Predictions of a model fitted to DFT for real and hypothetical materials (not first-principles results).

When rhombohedral Ti-Be compound TiBe₃ (space group R3̄m) is calculated with ML-r2SCAN, the intrinsic resistivity at 300 K is 19.6 μΩ cm.